Output of a DFT surrogate for possibly hypothetical materials:

ML-r2SCAN meta-GGA run on Sr-doped Mo at 700 K finished: grain-boundary segregation free energy ΔG_seg = -2.22 eV
ML-r2SCAN meta-GGA run on F in Mo at 700 K finished: grain-boundary segregation free energy ΔG_seg = -2.67 eV
ML-r2SCAN meta-GGA run on Mn in Ta at 900 K finished: grain-boundary segregation free energy ΔG_seg = -0.69 eV
ML-r2SCAN meta-GGA run on Si-doped Pd at 650 K finished: grain-boundary segregation free energy ΔG_seg = -0.93 eV
ML-r2SCAN meta-GGA run on Fe-doped Al at 750 K finished: grain-boundary segregation free energy ΔG_seg = -0.35 eV
ML-r2SCAN meta-GGA run on C in Ni at 600 K finished: grain-boundary segregation free energy ΔG_seg = -0.81 eV
ML-r2SCAN meta-GGA run on Hg-doped Co at 550 K finished: grain-boundary segregation free energy ΔG_seg = -0.72 eV
ML-r2SCAN meta-GGA run on La in Al at 700 K finished: grain-boundary segregation free energy ΔG_seg = -1.80 eV